{"compound": "ZnAuPd₆", "space_group": "P4/mmm", "method": "ML-DFT (r2SCAN)", "bulk modulus [GPa]": 176}